Approximate values from a learned model for real and hypothetical materials:

[ML-r2SCAN+U] Nd2SiO5 (P21/c, No. 14): modulus of elasticity in shear = 56 GPa
[ML-r2SCAN+rVV10] HfTi2H12N15 (C2/m, No. 12): modulus of elasticity in shear = 13.0 GPa